Approximate values from a learned model for possibly hypothetical materials (not simulated directly)

[ML-r2SCAN meta-GGA] La2Rh6P (Fm-3m), (331) surface: work function = 3.65 eV
[ML-r2SCAN+U] SrFeO₂Cl (C2/m): mean electron mass = 36 m_e